Rough figures, taken from calculations and perturbed at random

approximate HSE06 run on wurtzite GaN in P63mc, As on N's site next to Zn on Ga's site (remark: As_N–Zn_Ga can rearrange into a lower defect) finished: (0/-) CTL above the VBM = 1.19 eV